Estimates for ideal, clean interfaces

crystal	method	remark	work of separation [J/m²]
film of NbIr$_{3}$ (110) [Pm-3m] on Cr$_{2}$AlC (0001) [P6$_{3}$/mmc]	estimated r2SCAN+rVV10	-	5.53
Pm-3m LuPd(100) on Fm-3m Ir(111)	estimated r2SCAN+rVV10	-	5.03
film of TaB (010) [Cmcm] on GeAsSe (001) [Pnna]	estimated r2SCAN+rVV10	this method failed a lab check: work of separation	2.73
film of MnGa (001) [P4/mmm] on ThCl$_{4}$ (001) [I4$_{1}$/amd]	estimated r2SCAN+rVV10	this method failed a lab check: work of separation	0.75